Estimates, from a fitted model

# ML-estimated band-gap energy [electronvolts]; ML-estimated atomic volume [Å³]; ML-estimated modulus of elasticity [GPa]; ML-estimated Debye θ [K]
SiBi0.95Sb0.05Te3: 0.28 32.4 35.6 164
Rb2BaNb2S11: 2.08 26.7 30.3 207
Ag2MnSeS4: 1.41 21.4 39.1 201
Rb19Zn7Sn4H19C4Se19: 2.52 24.4 26.1 171
Bi5S7Cl: 1.14 25.2 50.1 188
Si0.96P0.04: 1.11 20.3 140 594
Li0.4AlAg0.6Se2: 2.88 23.5 49.4 236
CsHg4In5Se12: 1.52 29.3 35.2 149
GaAg0.25Au0.75O2: 1.89 12.23 155 355
Mn0.75Cu0.25O: 1.79 10.88 121 423
Hf0.8Sn0.2O2: 5.32 11.68 237 466
Cmcm RbHoHgSe3: 2.37 29.1 42.5 161
Cu3O4Ti: 1.69 11.62 94 373
Na2.63Ba6B4.37S16: 3.16 24.8 38.6 225
Bi2Te0.85S2.15: 0.38 28.0 49.2 183
R-3m Tm2SiBr2: 0.65 27.4 49.9 202
Ca3Si0.28Ge0.72O: 0.82 21.3 107 438
Na0.85Cs0.15ErSe2: 3.04 26.2 64 234
SrGa1.8Al0.2Te4: 1.14 32.5 39.6 178
KTb2FeSe4: 1.19 25.9 60 211
NaTa3In0.3Bi3.7O12: 3.43 13.69 132 315
P-1 AlLu5S9: 2.95 22.2 88 267
C3F2H6O4PS: 5.31 10.97 14.7 256
P-3m1 Na0.7Li1.3ZrN2: 2.52 11.35 208 612